Surrogate-model predictions

- theta-Al2O3 (space group C2/m, No. 12), Fe_i-Se_O: ML-predicted hybrid DFT (HSE06) binding energy (energy cost of separating the pair) for (Se_O–Fe_i)^••• from Se_O^• + Fe_i^•• -0.14 eV
- alpha-SnO, Mn_i-La_Sn: estimated hybrid DFT (HSE06) binding energy (energy cost of separating the pair) for (La_Sn–Mn_i)^•• from La_Sn^• + Mn_i^• 0.84 eV
- zircon-type HfSiO4, H_i-La_Hf: ML-estimated hybrid DFT (HSE06) binding energy (energy cost of separating the pair) for (La_Hf–H_i)^•• from La_Hf^• + H_i^• -0.11 eV
- 3C-SiC (space group F-43m, No. 216), Mg_Si-B_Si: ML-predicted hybrid DFT (HSE06) binding energy (energy cost of separating the pair) for Fermi level at the valence band maximum 0.76 eV
- diamond-cubic Ge (space group Fd-3m, No. 227), O_i-Cr_i: ML-estimated hybrid DFT (HSE06) binding energy (energy cost of separating the pair) for (Cr_i–O_i)^× from Cr_i^× + O_i^× 0.57 eV
- C (space group Fd-3m), S on C's site next to interstitial Ni: surrogate hybrid DFT (HSE06) binding energy (energy cost of separating the pair) for (S_C–Ni_i)′ from S_C^× + Ni_i′ 2.49 eV
- monoclinic HfO2 (space group P21/c, No. 14), Cr_i-Ca_Hf: surrogate hybrid DFT (HSE06) binding energy (energy cost of separating the pair) for (Ca_Hf–Cr_i)′′′ from Ca_Hf′′ + Cr_i′ -0.11 eV
- c-In2O3, Lu_In-I_O: ML-estimated hybrid DFT (HSE06) binding energy (energy cost of separating the pair) for (I_O–Lu_In)^••• from I_O^••• + Lu_In^× 0.18 eV
- monoclinic ordered Hf0.5Zr0.5O2 (space group Pc, No. 7), Ta_Hf-As_O, compositionally ordered alloy: ML-hybrid DFT (HSE06) binding energy (energy cost of separating the pair) for (As_O–Ta_Hf)^•• from As_O^• + Ta_Hf^• 0.29 eV
- rutile GeO2 (space group P42/mnm, No. 136), Cr_i-In_Ge: ML-hybrid DFT (HSE06) binding energy (energy cost of separating the pair) for (In_Ge–Cr_i)^× from In_Ge′ + Cr_i^• 0.64 eV
- cubic Sc2O3 (space group Ia-3, No. 206), Sn_Sc-Ca_Sc: surrogate hybrid DFT (HSE06) binding energy (energy cost of separating the pair) for Fermi level at the conduction band minimum -0.15 eV
- monoclinic ZrO2 (space group P21/c, No. 14), Sn_Zr-F_O: ML-hybrid DFT (HSE06) binding energy (energy cost of separating the pair) for neutral defects 1.07 eV
- rocksalt MgO, V_Mg-V_Mg: surrogate hybrid DFT (HSE06) binding energy (energy cost of separating the pair) for (V_Mg–V_Mg)′′′′ from V_Mg′′ + V_Mg′′ -1.57 eV
- β-Ga2O3 (space group C2/m), Ge on Ga's site next to interstitial Ga: ML-hybrid DFT (HSE06) binding energy (energy cost of separating the pair) for (Ge_Ga–Ga_i)^•• from Ge_Ga^• + Ga_i^• -0.15 eV
- hexagonal La2O3 (space group P-3m1), Si on La's site next to interstitial Cu: ML-predicted hybrid DFT (HSE06) binding energy (energy cost of separating the pair) for (Si_La–Cu_i)^•• from Si_La^• + Cu_i^• 0.66 eV
- CuAu-I ordered In0.5Ga0.5As, Cl_i-B_In, compositionally ordered alloy: ML-estimated hybrid DFT (HSE06) binding energy (energy cost of separating the pair) for (B_In–Cl_i)′ from B_In^× + Cl_i′ 0.33 eV
- wurtzite AlN, N_i-Fe_Al: ML-hybrid DFT (HSE06) binding energy (energy cost of separating the pair) for (Fe_Al–N_i)′′ from Fe_Al′ + N_i′ 0.29 eV
- ZB GaAs, Ge_Ga-C_Ga: surrogate hybrid DFT (HSE06) binding energy (energy cost of separating the pair) for (C_Ga–Ge_Ga)^•• from C_Ga^• + Ge_Ga^• -0.21 eV
- ZrSiO4 (space group I41/amd), C on O's site next to Ga on Si's site: ML-estimated hybrid DFT (HSE06) binding energy (energy cost of separating the pair) for (C_O–Ga_Si)′ from C_O^× + Ga_Si′ 0.28 eV
- wurtzite ZnO, Ni_i-Mo_Zn: ML-hybrid DFT (HSE06) binding energy (energy cost of separating the pair) for (Mo_Zn–Ni_i)^• from Mo_Zn^• + Ni_i^× 0.29 eV
- diamond cubic Si, Si_i-H_i: ML-estimated hybrid DFT (HSE06) binding energy (energy cost of separating the pair) for Fermi level in the middle of the gap 2.35 eV
- alpha-quartz SiO2 (space group P3221), vacancy of O next to interstitial Cu: ML-predicted hybrid DFT (HSE06) binding energy (energy cost of separating the pair) for Fermi level at the conduction band minimum 0.86 eV
- zinc-blende ZnS, complex of Zn-site B and H at an interstitial site: surrogate hybrid DFT (HSE06) binding energy (energy cost of separating the pair) for neutral defects 3.2 eV
- tetragonal SrTiO3, V_Sr-As_O: estimated hybrid DFT (HSE06) binding energy (energy cost of separating the pair) for Fermi level at the conduction band minimum 0.29 eV